Machine-learning estimates, not calculations

| formula | theory | remark | result |
|---|---|---|---|
| CaZn2As2(0001) on top of LaSeF(10-12) | ML-predicted r2SCAN+rVV10 | - | interface separation energy 0.88 J/m^2 |
| BaSnO3(100) on top of Cu2ZnSnSe4(100) | ML-predicted r2SCAN+rVV10 | - | interface separation energy 0.41 J/m^2 |
| Ni(110) on top of Cr2AlC(0001) | ML-predicted r2SCAN+rVV10 | - | interface separation energy 5.3 J/m^2 |
| Cu(111) on top of NdMg2(100) | ML-predicted r2SCAN+rVV10 | - | interface separation energy 2.32 J/m^2 |
| Pm-3m Ti3InN(111) on P63/mmc Ti(10-11) | ML-predicted r2SCAN+rVV10 | - | interface separation energy 4.53 J/m^2 |
| Fm-3m Ir(111) on Pm-3m Cu3Au(110) | ML-predicted r2SCAN+rVV10 | - | interface separation energy 3.63 J/m^2 |
| V3Si(100) on top of As(0001) | ML-predicted r2SCAN+rVV10 | - | interface separation energy 2.51 J/m^2 |
| Sr(001) bonded to Ni2B(112) (CuAl2 structure) | ML-predicted r2SCAN+rVV10 | this method has passed no lab check, and failed one on pairs that react | work of interfacial separation per unit area 2.36 J/m^2 |
| P6/mmm LaCu2(10-10) on P4/mmm FePd(101) | ML-predicted r2SCAN+rVV10 | - | interface separation energy 2.98 J/m^2 |
| MoN(10-11) on top of SrHg(110) | ML-predicted r2SCAN+rVV10 | - | interface separation energy 2 J/m^2 |
| P63/mcm Zr5Al3C(10-10) on Fd-3m LaPt2(100) | ML-predicted r2SCAN+rVV10 | - | interface separation energy 3.2 J/m^2 |
| Zr2Si(101) on top of YF3(010) | ML-predicted r2SCAN+rVV10 | this method failed a lab check: work of separation | interface separation energy 0.91 J/m^2 |
| CuAu3(110) on top of NbIr3(100) | ML-predicted r2SCAN+rVV10 | - | interface separation energy 4.26 J/m^2 |
| P3121 Se(10-10) on R-3 CaPdF6(01-12) | ML-predicted r2SCAN+rVV10 | - | interface separation energy 0.31 J/m^2 |
| P-3m1 Ti2O(10-10) on Pm-3m Ca3BiN(100) | ML-predicted r2SCAN+rVV10 | this method failed a lab check: work of separation | interface separation energy 2.23 J/m^2 |
| P-421c Pd4S(100) on Pnma Ni2Si(001) | ML-predicted r2SCAN+rVV10 | - | interface separation energy 4.21 J/m^2 |
| ZnSiAs2(110) on top of RbDyS2(10-11) | ML-predicted r2SCAN+rVV10 | - | interface separation energy 0.52 J/m^2 |
| Pm-3m YPd3(110) on I4/mmm Ba2ZrO4(001) | ML-predicted r2SCAN+rVV10 | this method failed a lab check: work of separation | interface separation energy 1.13 J/m^2 |
| Pnma SrCO3(101) on Fd-3m La2Zr2O7(110) | ML-predicted r2SCAN+rVV10 | - | interface separation energy 0.84 J/m^2 |
| Zr(10-10) on top of In(110) | ML-predicted r2SCAN+rVV10 | - | interface separation energy 2.52 J/m^2 |
| Cmcm AgCuS(001) on P4/nmm LaOF(101) | ML-predicted r2SCAN+rVV10 | - | interface separation energy 0.78 J/m^2 |
| Ni2Si(001) on top of Ru7B3(10-10) | ML-predicted r2SCAN+rVV10 | - | interface separation energy 4.94 J/m^2 |
| Pm-3m MgAu(111) on P63/mmc WB2(0001) | ML-predicted r2SCAN+rVV10 | - | interface separation energy 3.11 J/m^2 |
| TaSb2(20-1) on top of AgScO2(01-12) | ML-predicted r2SCAN+rVV10 | this method failed a lab check: work of separation | interface separation energy 0.72 J/m^2 |
| Ti2C(111) on top of CoSi(111) | ML-predicted r2SCAN+rVV10 | - | interface separation energy 5.14 J/m^2 |
| Ag2BaSnS4(001) on top of ferroelectric orthorhombic HfO2(100) | ML-predicted r2SCAN+rVV10 | - | interface separation energy 0.74 J/m^2 |
| CuAl(001) on top of LaLuO3(001) | ML-predicted r2SCAN+rVV10 | this method failed a lab check: work of separation | interface separation energy 1.83 J/m^2 |
| Pm-3m TmAu(100) on P63/mmc NiAs(10-11) | ML-predicted r2SCAN+rVV10 | - | interface separation energy 3.33 J/m^2 |
| P-3m1 Co2AlSi2(01-11) on P42/mnm SnO2(101) | ML-predicted r2SCAN+rVV10 | this method failed a lab check: work of separation | interface separation energy 2.28 J/m^2 |
| La(001) bonded to Ta2O5(100) (B-type pentoxide structure) | ML-predicted r2SCAN+rVV10 | this method failed a lab check: a work of adhesion's change between two substrates | work of interfacial separation per unit area 1.89 J/m^2 |
| TiSi(110) on top of VTc(110) | ML-predicted r2SCAN+rVV10 | - | interface separation energy 4.39 J/m^2 |
| MnPt(001) on top of PtIn2(111) | ML-predicted r2SCAN+rVV10 | - | interface separation energy 2.52 J/m^2 |